# Predictions of a model fitted to DFT (not first-principles results)

At the ML-r²SCAN level, LiSr<sub>2</sub>AlP<sub>2</sub>S (P2/m) shows a bulk modulus B of 54 GPa.
At the ML-r²SCAN level, Ti<sub>3</sub>CrC (P4/nmm) shows a predicted band-gap energy of 0.0 eV.
According to ML-r²SCAN, the (110) face of PtRh<sub>2</sub> (Fd-3m) has an electron work function of 4.9 eV.
At the ML-HSE level, the (001) surface of Ag2SO4 (Fddd) (from the bulk band edges) shows an IP of 7.3 eV.
At the ML-r²SCAN level, W2SiO5 (R32) shows an enthalpy of formation of -2.1 eV atom⁻¹.
At the ML-r²SCAN level, the (112) face of Er<sub>15</sub>In<sub>5</sub>Te<sub>12</sub>S<sub>18</sub> (Cm) shows a surface formation energy of 0.5 J m⁻².
According to ML-r²SCAN, the (010) surface of FeGaSi2As4 (Pc) has an IP of 5.0 eV.
According to ML-HSE, the (10-2) face of BaAs<sub>2</sub>S<sub>4</sub> (P1) (from the bulk band edges) has an IP of 5.6 eV.
At the ML-r2SCAN with hybrid band edges level, a-Ga<sub>0.9</sub>Ti<sub>0.1</sub>O<sub>1.13</sub>N<sub>0.28</sub> deposited on GaN (remark: a learned potential made the glass; this method failed a lab check) shows a conduction-edge offset (barrier for electrons) of 0.4 eV.
At the ML-r²SCAN level, Zr<sub>5</sub>NbSiBiSb<sub>3</sub> (Cm) shows a predicted band-gap energy of 0.0 eV.
According to ML-HSE06 + spin-orbit coupling, In0.3125Al0.1875Ga0.5Sb/In0.1875Al0.8125As0.125Sb0.875 on CdS0.625Te0.375(110) (remark: this method failed a lab check) has a valence band offset E<sub>v</sub>(first layer) − E<sub>v</sub>(second layer) of 0.4 eV.
At the ML-r2SCAN+rVV10 level, PtSe<sub>2</sub>I<sub>2</sub> in bilayer form (remark: this method failed a lab check) shows a W<sub>sep</sub> of 0.28 J m⁻².
According to ML-r2SCAN+rVV10, C<sub>11</sub>Cl<sub>4</sub>F<sub>3</sub>NSe (P-1) has a hole effective mass of 4 m₀.
At the ML-r2SCAN+rVV10 level, TaTe<sub>4</sub>Br in bilayer form (remark: this method failed a lab check) shows a W<sub>sep</sub> of 0.30 J m⁻².
At the ML-r²SCAN level, a neutral O vacancy in CaY8Mn7O24 (P-1) (O-rich) shows a ΔE<sub>f</sub> of 4.1 eV.
According to an ML model of the study of adsorption in HSE06+D4 (starting from r2SCAN's structures), the (001) surface of Sr2SnS3F2 (Pnma) has an energy of adsorption of CO from the D4-corrected HSE06 hybrid functional of -0.3 eV.